Estimates for ideal, clean interfaces

Task: estimate the estimated r2SCAN+rVV10 result for Ni₃Sn₄(001) [C2/m] with an Ir(100) [Fm-3m] overlayer.
Answer: work of separation 4.01 J/m²

Q: What does estimated r2SCAN+rVV10 give for Sn(100) on BeAl₂O₄(100) (olivine structure) (remark: this method failed a lab check: a work of adhesion's change between two substrates)?
A: The work of separation is 0.94 J/m².

Q: What does estimated r2SCAN+rVV10 give for Pmmn RuB2(110) on R-3m Sr2NI(0001) (remark: this method failed a lab check: work of separation)?
A: The work of separation is 0.3 J/m².

Q: What does estimated r2SCAN+rVV10 give for CuAl₂(110) [I4/mcm] with a TmIn₃(111) [Pm-3m] overlayer?
A: The work of separation is 1.89 J/m².

Task: estimate the estimated r2SCAN+rVV10 result for Sr₄As₂O(001) [I4/mmm] with a SiO₂(100) [I-42d] overlayer.
Answer: work of separation 2.02 J/m²

Task: estimate the estimated r2SCAN+rVV10 result for IrSi(101) [Pnma] with a TiIr₃(100) [Pm-3m] overlayer.
Answer: work of separation 4.78 J/m²

Q: What does estimated r2SCAN+rVV10 give for MoO₂(100) [P4₂/mnm] with a CuTe(001) [Pmmn] overlayer?
A: The work of separation is 0.33 J/m².

Q: What does estimated r2SCAN+rVV10 give for Fm-3m Cu(100) on Pmn21 Cu2HgSiSe4(010) (remark: this method failed a lab check: work of separation)?
A: The work of separation is 1.31 J/m².